A fitted model's guesses for materials that may not exist.

1. melt-quenched amorphous 44ZrO$_{2}$-32HfO$_{2}$-24SiO$_{2}$ (mol%): ML-r²SCAN+rVV10 (remark: a learned potential made the glass) energy of formation ΔE$_{f}$ -3.49 eV atom⁻¹